Estimated by a model fitted to DFT

[ML-HSE06] diamond cubic Si (Fd-3m), Ag_Si-Te_Si pair (remark: shallow levels aren't counted): location of ε(+2/+1) above the valence band edge = 0.03 eV
[ML-HSE06] bixbyite In2O3, Cl_O-Mo_In pair (remark: shallow levels aren't counted): ε(+3/+2) above the valence band maximum = 1.8 eV